- In0.125Al0.875As0.3125Sb0.6875/InPSb (31.25% Sb) heterostructure on a (001) InP substrate: ML-HSE06 + spin-orbit coupling predicted bandgap of InP0.6875Sb0.3125 0.58 eV